| crystal | space group | case | method | remark | result |
|---|---|---|---|---|---|
| H$_6$Mn$_2$NiO$_6$ | P2$_1$/c | - | ML-r2SCAN+U | - | E$_f$ -1.38 eV/atom |
| Hf$_2$Pd/InGaAs$_2$ (001) | - | - | ML-r2SCAN | - | interfacial energy σ 0.10 J/m2 |
| Ba$_3$As$_2$O$_8$ (01$\bar{1}$2)/ZnGa$_2$O$_4$ (110) heterojunction | - | - | ML-r2SCAN+rVV10 with HSE06 band edges | - | valence band discontinuity ΔE$_v$ (positive if higher in the film) -0.08 eV |
| BO | R-3m | (201) surface | ML-r2SCAN | - | surface energy γ 0.79 J/m2 |
| ScIn$_3$/AlGaSb$_2$ (001) | - | - | ML-r2SCAN | - | interfacial energy σ 0.34 J/m2 |
| NbTi$_2$Zn$_3$ | R3 | - | ML-r2SCAN | - | Drude plasma energy ħΩ_p 2.84 eV |
| CoO$_6$Sr$_2$W | R3m | - | ML-r2SCAN+U | - | effective mass (holes) 5.1 mₑ |
| NiRb$_2$(111) | Fm$\bar{3}$m | - | ML-r2SCAN | - | VBM depth below vacuum 2.07 eV |
| CCu$_2$S$_4$Te | Pmn2$_1$ | neutral sulfur vacancy ($\mathrm{V_{S}}$), S-rich growth conditions | ML-HSE06 | - | formation energy 1.14 eV |
| amorphous As$_{0.25}$Sb$_{0.26}$Te$_{0.27}$Se$_{0.22}$ | - | - | ML-r2SCAN with HSE06's shift | a learned potential made the glass; this method failed a lab check | estimated optical band gap (Tauc) 0.84 eV |
| AuPt$_2$Ti$_2$(010) | Cmcm | - | ML-r2SCAN | - | surface energy γ 1.63 J/m2 |
| Ca2Y2O5 | Cmce | (001) surface | ML-r2SCAN | - | surface energy γ 1.21 J/m2 |
| C$_{10}$H$_{22}$N$_4$O$_{10}$ | C2 | - | ML-r2SCAN+rVV10 | - | electron effective mass m* 9.9 mₑ |
| O$_8$SrTa$_4$ | R3m | - | ML-r2SCAN | - | bulk modulus B$_0$ 175 GPa |
| AlSbTeZn | P4/mbm | - | ML-HSE06 | - | estimated VBM–CBM gap 1.56 eV |
| AgF$_2$O$_2$V | P2$_1$ | fluorine vacancy ($\mathrm{Vac_{F}}$) | ML-DD-RSH-CAM | further charges may be stable | (+1/0) charge transition level above the VBM 1.46 eV |
| Ba$_2$Sb$_3$Sn | Pm | - | ML-PBEsol | - | rigidity modulus 15.5 GPa |
| Ni (100) deposited on SrO (100), fit 2 | - | - | ML-r2SCAN+rVV10 with HSE06 band edges | this method failed a lab check | electron injection barrier 1.96 eV |
| C22H40N2O4 | P-1 | N migration by the vacancy mechanism, charge: 3, path: the easiest | ML-r2SCAN on a learned potential's paths | - | diffusion barrier 1.28 eV |
| B$_3$S$_{10}$Tl$_3$ | P$\bar{1}$ | (Tl_B + B_Tl) defect complex, charge: 0 | ML-r2SCAN | - | formation energy of a close antisite pair 2.18 eV |
| amorphous Zn42Ni40Al9Y9 oxide | - | - | ML-r2SCAN with HSE06's shift | a learned potential made the glass; this method failed a lab check | estimated optical band gap (Tauc) 3.28 eV |
| Sb$_2$Te$_3$ monolayer/Hf (10$\bar{1}$0) | - | - | ML-r2SCAN+rVV10 with HSE06 band edges | this method failed a lab check | electron injection barrier -0.01 eV |
| C$_4$H$_2$O$_4$Pb | P2$_1$/c | - | ML-r2SCAN+rVV10 | - | E$_f$ -0.86 eV/atom |
| amorphous silicon calcium boron oxynitride (Ca/(Si+Ca+B) = 0.08, B/(Si+Ca+B) = 0.06, N/(N+O) = 0.76) | - | - | ML-r2SCAN with HSE06's shift | a learned potential made the glass; this method failed a lab check | estimated optical band gap (Tauc) 4.69 eV |
| SrZn2(AsO4)2 | P21/c | Li on Zn's site | ML-HSE06 | further charges may be stable | (0/-1) charge transition level above the VBM 1.02 eV |
| ruthenium in titanium at 650 K | - | - | ML-r2SCAN | - | Gibbs free energy of grain boundary segregation -0.54 eV |
| amorphous Mg$_{0.62}$Hf$_{0.38}$O$_{1.38}$ | - | - | ML-r2SCAN+rVV10 | a learned potential made the glass | volumetric mass density 6.19 g/cm3 |
| Ca$_3$Sn$_{10}$Sr$_2$Te$_{15}$ | Cm | - | ML-HSE06 | - | ε$_∞$ 18.3 |
| amorphous Al$_{0.49}$Y$_{0.4}$Nb$_{0.11}$O$_{1.61}$ | - | - | ML-r2SCAN+rVV10 | a learned potential made the glass | Young's modulus (Y) 122 GPa |
| MgO$_3$Y(121) | Pnma | - | an ML model of the study of adsorption in HSE06+D4 (starting from r2SCAN's structures) | - | adsorption energy E$_{ads}$ of OH calculated using HSE06 with the D4 dispersion correction 0.39 eV |
| Ba$_5$O$_{15}$Sb$_4$ | P$\bar{3}$m1 | - | ML-HSE06 | without LO-TO splitting | highest Γ-point phonon frequency 796 cm^-1 |
| amorphous lanthanum yttrium aluminum oxynitride (Y/(La+Y+Al) = 0.24, Al/(La+Y+Al) = 0.22, N/(N+O) = 0.31) | - | - | ML-r2SCAN+rVV10 | a learned potential made the glass | formation energy -2.90 eV/atom |